Predictions of a model fitted to DFT for known or invented materials.

Zr<sub>0.87</sub>Al<sub>0.08</sub>Te<sub>0.05</sub>O<sub>1.96</sub> glass; ML-r2SCAN with HSE06's shift (remark: a learned potential made the glass; this method failed a lab check); estimated Tauc band gap: 4.78 eV
SiAlBO<sub>x</sub>N<sub>y</sub> glass (Si:Al:B = 62:32:6, O:N = 36:64); ML-r2SCAN with HSE06's shift (remark: a learned potential made the glass; this method failed a lab check); estimated Tauc band gap: 4.87 eV
amorphous Sb30Se70; ML-r2SCAN with HSE06's shift (remark: a learned potential made the glass; this method failed a lab check); estimated Tauc band gap: 1.21 eV
Si<sub>0.42</sub>W<sub>0.37</sub>Zr<sub>0.21</sub>O<sub>2.37</sub> glass; ML-r2SCAN with HSE06's shift (remark: a learned potential made the glass; this method failed a lab check); estimated Tauc band gap: 4.43 eV
Ga<sub>0.62</sub>Ba<sub>0.25</sub>Bi<sub>0.13</sub>O<sub>1.375</sub> glass; ML-r2SCAN with HSE06's shift (remark: a learned potential made the glass; this method failed a lab check); estimated Tauc band gap: 3.73 eV
Zr<sub>0.42</sub>Ba<sub>0.35</sub>Lu<sub>0.16</sub>Si<sub>0.07</sub>O<sub>1.57</sub> glass; ML-r2SCAN with HSE06's shift (remark: a learned potential made the glass; this method failed a lab check); estimated Tauc band gap: 5.20 eV
amorphous Nb18S82; ML-r2SCAN with HSE06's shift (remark: a learned potential made the glass; this method failed a lab check); estimated Tauc band gap: 1.70 eV
TiGaO<sub>x</sub>N<sub>y</sub> glass (Ti:Ga = 57:43, O:N = 77:23); ML-r2SCAN with HSE06's shift (remark: a learned potential made the glass; this method failed a lab check); estimated Tauc band gap: 3.45 eV
Ta<sub>0.79</sub>Zr<sub>0.21</sub>O<sub>2.395</sub> glass; ML-r2SCAN with HSE06's shift (remark: a learned potential made the glass; this method failed a lab check); estimated Tauc band gap: 4.70 eV
Ge<sub>28</sub>Sb<sub>10</sub>Se<sub>53</sub>Te<sub>9</sub> glass; ML-r2SCAN with HSE06's shift (remark: a learned potential made the glass; this method failed a lab check); estimated Tauc band gap: 1.25 eV
amorphous B42Fe32W26 oxide; ML-r2SCAN with HSE06's shift (remark: a learned potential made the glass; this method failed a lab check); estimated Tauc band gap: 4.24 eV
W<sub>0.75</sub>B<sub>0.17</sub>Ti<sub>0.08</sub>O<sub>2.665</sub> glass; ML-r2SCAN with HSE06's shift (remark: a learned potential made the glass; this method failed a lab check); estimated Tauc band gap: 4.03 eV
amorphous La68Si14K13Sr5 oxide; ML-r2SCAN with HSE06's shift (remark: a learned potential made the glass; this method failed a lab check); estimated Tauc band gap: 5.02 eV
Hf<sub>0.97</sub>Pb<sub>0.03</sub>O<sub>1.97</sub> glass; ML-r2SCAN with HSE06's shift (remark: a learned potential made the glass; this method failed a lab check); estimated Tauc band gap: 5.13 eV
Si<sub>0.47</sub>P<sub>0.33</sub>Ge<sub>0.2</sub>O<sub>2.165</sub> glass; ML-r2SCAN with HSE06's shift (remark: a learned potential made the glass; this method failed a lab check); estimated Tauc band gap: 5.91 eV
Ti<sub>0.79</sub>Y<sub>0.14</sub>Al<sub>0.07</sub>O<sub>1.895</sub> glass; ML-r2SCAN with HSE06's shift (remark: a learned potential made the glass; this method failed a lab check); estimated Tauc band gap: 4.11 eV
AlSiO<sub>x</sub>N<sub>y</sub> glass (Al:Si = 70:30, O:N = 67:33); ML-r2SCAN with HSE06's shift (remark: a learned potential made the glass; this method failed a lab check); estimated Tauc band gap: 5.03 eV
Zr<sub>0.4</sub>Ti<sub>0.37</sub>Hf<sub>0.15</sub>Y<sub>0.08</sub>O<sub>1.96</sub> glass; ML-r2SCAN with HSE06's shift (remark: a learned potential made the glass; this method failed a lab check); estimated Tauc band gap: 4.34 eV
ZnTiTaSiO<sub>x</sub>N<sub>y</sub> glass (Zn:Ti:Ta:Si = 58:37:3:2, O:N = 87:13); ML-r2SCAN with HSE06's shift (remark: a learned potential made the glass; this method failed a lab check); estimated Tauc band gap: 3.57 eV
P<sub>0.61</sub>Al<sub>0.39</sub>O<sub>2.11</sub> glass; ML-r2SCAN with HSE06's shift (remark: a learned potential made the glass; this method failed a lab check); estimated Tauc band gap: 7.32 eV
amorphous Ta85Lu9La6 oxide; ML-r2SCAN with HSE06's shift (remark: a learned potential made the glass; this method failed a lab check); estimated Tauc band gap: 4.72 eV
amorphous Al74Nb26 oxide; ML-r2SCAN with HSE06's shift (remark: a learned potential made the glass; this method failed a lab check); estimated Tauc band gap: 4.42 eV
amorphous Ga57Co30W13 oxide; ML-r2SCAN with HSE06's shift (remark: a learned potential made the glass; this method failed a lab check); estimated Tauc band gap: 4.02 eV
amorphous Ge49Co30Si21 oxide; ML-r2SCAN with HSE06's shift (remark: a learned potential made the glass; this method failed a lab check); estimated Tauc band gap: 4.65 eV